## MnLaBa<sub>2</sub>O<sub>6</sub> (I-4m2)
ML-r²SCAN+U results
bulk modulus B: 107 GPa

## Cr<sub>4</sub>MgAgSe<sub>8</sub> (F-43m)
ML-r²SCAN results
bulk modulus B: 71 GPa